## Ti2VW (#216)
ML-DFT-PBEsol results
resistivity ρ at 300 K: 45.4 micro-ohm cm